Working with Eu3Zn2Ag2P4? Remember its ML-estimated atomic volume is 21.5 Å³/atom.
Using Sr2Ti4H2O9? Its ML-estimated bandgap is 0.20 eV.